{"formula": "SnNiLu", "sg": "Pnma", "xc": "ML-r²SCAN", "elastic constant (C33) [GPa]": 164}
{"formula": "Cu₃CaSi₂", "sg": "Imma", "xc": "ML-r²SCAN", "elastic constant (C33) [GPa]": 193}
{"formula": "Ag₉In₇Te₅Se₁₄", "sg": "P3̄1m", "xc": "ML-r2SCAN+rVV10", "elastic constant (C33) [GPa]": 72}
{"formula": "Nb9GeP6Se2", "sg": "Cmcm", "xc": "ML-r²SCAN", "elastic constant (C33) [GPa]": 250}
{"formula": "RuNiZn₆Mg₂Sr₂", "sg": "P1", "xc": "ML-r²SCAN", "elastic constant (C33) [GPa]": 87}
{"formula": "CuH₁₀C₇BrN₅", "sg": "P1̄", "xc": "ML-r2SCAN+rVV10", "elastic constant (C33) [GPa]": 27}
{"formula": "Pt₂Ba₆As", "sg": "P4mm", "xc": "ML-r2SCAN+rVV10", "elastic constant (C33) [GPa]": 32}
{"formula": "Si₆H₁₀SrF₃O₁₁P₂", "sg": "C2/c", "xc": "ML-r2SCAN+rVV10", "elastic constant (C33) [GPa]": 40}
{"formula": "YCsF₄", "sg": "P3₁", "xc": "ML-r²SCAN", "elastic constant (C33) [GPa]": 70}
{"formula": "Zr5Mo4Pt", "sg": "P4/mmm", "xc": "ML-r²SCAN", "elastic constant (C33) [GPa]": 245}
{"formula": "AgScGeTe₃", "sg": "P2₁/m", "xc": "ML-r2SCAN+rVV10", "elastic constant (C33) [GPa]": 62}
{"formula": "Zr3Pd2Ga4", "sg": "C2/m", "xc": "ML-r²SCAN", "elastic constant (C33) [GPa]": 229}
{"formula": "Al₂MgC₂", "sg": "P3̄m1", "xc": "ML-r²SCAN", "elastic constant (C33) [GPa]": 297}
{"formula": "Rh₅TaSc₄", "sg": "P4/mmm", "xc": "ML-r²SCAN", "elastic constant (C33) [GPa]": 213}
{"formula": "Ga₂Mn₃NiC₂", "sg": "P3m1", "xc": "ML-r²SCAN", "elastic constant (C33) [GPa]": 290}
{"formula": "Ba2Zn2Li3", "sg": "C2/m", "xc": "ML-r²SCAN", "elastic constant (C33) [GPa]": 28}
{"formula": "PtRu₃", "sg": "C2/m", "xc": "ML-r²SCAN", "elastic constant (C33) [GPa]": 571}
{"formula": "Ga₂InY", "sg": "P4/mmm", "xc": "ML-r²SCAN", "elastic constant (C33) [GPa]": 122}
{"formula": "ZnH6CN3F9", "sg": "P1", "xc": "ML-r2SCAN+rVV10", "elastic constant (C33) [GPa]": 37}
{"formula": "Au₂MgTbGe₂", "sg": "P3̄m1", "xc": "ML-r²SCAN", "elastic constant (C33) [GPa]": 111}
{"formula": "CoZn₃Sc₄", "sg": "P4/mmm", "xc": "ML-r²SCAN", "elastic constant (C33) [GPa]": 122}
{"formula": "KBa4ZnSnAs5", "sg": "P4/nmm", "xc": "ML-r2SCAN+rVV10", "elastic constant (C33) [GPa]": 62}
{"formula": "CsPdS₂O₈", "sg": "P1̄", "xc": "ML-r²SCAN", "elastic constant (C33) [GPa]": 45}
{"formula": "Mo2Se3S3", "sg": "Pc", "xc": "ML-r2SCAN+rVV10", "elastic constant (C33) [GPa]": 50}
{"formula": "Zn6Cu9Ge5S20", "sg": "R3", "xc": "ML-r²SCAN", "elastic constant (C33) [GPa]": 130}
{"formula": "NiSn₂V₃P₆O₂₄", "sg": "P1", "xc": "ML-r2SCAN+U", "elastic constant (C33) [GPa]": 104}
{"formula": "Cu₃SiSn₇H₃O₁₀", "sg": "P1̄", "xc": "ML-r2SCAN+rVV10", "elastic constant (C33) [GPa]": 54}
{"formula": "La4Ti3O12", "sg": "P-1", "xc": "ML-r²SCAN", "elastic constant (C33) [GPa]": 212}
{"formula": "Fe₂Y₅Sb₂Te₈", "sg": "C2/m", "xc": "ML-r2SCAN+rVV10", "elastic constant (C33) [GPa]": 87}
{"formula": "NdRuTlO", "sg": "P4/nmm", "xc": "ML-r²SCAN", "elastic constant (C33) [GPa]": 90}
{"formula": "ZnSnO₃", "sg": "R3c", "xc": "ML-r²SCAN", "elastic constant (C33) [GPa]": 280}
{"formula": "GdCs₃Br₆", "sg": "P2₁/c", "xc": "ML-r2SCAN+rVV10", "elastic constant (C33) [GPa]": 23}